Estimated by a model fitted to DFT

Calculations on fcc Au (111) covered by monoclinic TaAs2 (10-1) with ML-predicted r2SCAN+rVV10 yield a work of separation of 1.4 J/m2. Calculations on sulvanite-type Cu3VSe4 (100) covered by cubic TiRu (100) with ML-predicted r2SCAN+rVV10 (remark: this method failed a lab check: work of separation) yield a work of separation of 2.4 J/m2.